Estimated by a model fitted to DFT

Q: What does ML-predicted r²SCAN+rVV10 give for the NaErS$_2$(10$\bar{1}$4) [R$\bar{3}$m]/NaLuS$_2$(10$\bar{1}$4) [R$\bar{3}$m] interface?
A: The work of separation (WoS) is 1.32 J/m².